* La2LiGaSe5 (Cmc21), Ga on La's site: ML-r2SCAN+rVV10 with HSE06 band edges (remark: further charges may be stable) acceptor ionization energy (0/-) 1.53 eV
* film of TlSb on SiO2: ML-DFT-r2SCAN (remark: a learned potential made the glass) work of separation W_sep without relaxation 0.09 J/m²
* K3La3TeSe8 (R-3m): ML-r2SCAN+rVV10 predicted bandgap 1.80 eV
* amorphous Si82Ba18 oxynitride with 20% N: ML-r2SCAN+rVV10 (remark: a learned potential made the glass) mass density 3.16 g/cm^3
* MgSc2Al2NiO8 (P2/m): ML-r2SCAN+U+rVV10 and HSE06 low-frequency dielectric constant 11.2
* a-Zn5Si83Se12: ML-r2SCAN+rVV10 (remark: a learned potential made the glass) formation energy relative to the pure elements 0.08 eV atom⁻¹
* Zn3Fe2SiS8 (Pc), (011) surface plane: ML-r2SCAN+rVV10 ionisation energy 6.15 eV
* Ca3Mg11 (Immm): ML-DFT-r2SCAN formation energy from the elements -0.03 eV atom⁻¹
* As4Te3Se3 (R3m): ML-DFT-r2SCAN effective mass of holes 0.36 m_e
* α-silicon nitride-structured Si3N4 (10−10) covered by RuAl (110): ML-r2SCAN+rVV10 (remark: this method failed a lab check) separation work 2.67 J/m²
* Pt (Fm-3m), dilute solid solution of hafnium: ML-DFT-r2SCAN solution enthalpy referenced to the pure solute element -4.50 eV
* AgHg2GaS4 (I-4), temperature: 300: ML-DFT-r2SCAN isotropic average of the lattice thermal conductivity tensor at 300 K without isotopic disorder (phonon Boltzmann equation, r2SCAN meta-GGA) 0.40 W/mK